Approximate values from a learned model for real and hypothetical materials (not first-principles results):

Sr2HgTa2O8 (space group C2/c, monoclinic) by ML-HSE => estimated band gap 4.37 eV
amorphous Si39Al23Ge20B18 oxide by ML-r²SCAN (remark: a learned potential made the glass) => static dielectric constant 4.79
SeO3 (space group Pna21, orthorhombic), Si_O by ML-HSE (remark: further charges may be stable) => transition level above valence band (+1/0) 2.47 eV
GdBiTe3 (space group R3m, rhombohedral) by ML-r2SCAN+rVV10 => mean lattice thermal conductivity with one isotope of each element at 300 K by the Boltzmann equation in r2SCAN 2.15 W/(m K)
Hf8Ni7Pd49 (space group P3m1, trigonal) by ML-r²SCAN => formation energy -0.43 eV per atom
Np3PaTiBi4Pb3O24 (space group P42nm) by ML-HSE => estimated band gap 2.41 eV
Cmcm ScGe(001) on Pnma BaCeO3(010) by ML-r2SCAN+rVV10 with HSE06 band edges (remark: this method failed a lab check) => electron barrier 0.80 eV
Ge (space group P6/mmm), (0001) surface by ML-r²SCAN => work function 4.76 eV